Learned estimates of DFT results (not simulated directly).

Ru(0001) on SnO2(110) (rutile structure)
functional: ML-r2SCAN+rVV10 with HSE06 band edges
barrier height ΦBn: 0.03 eV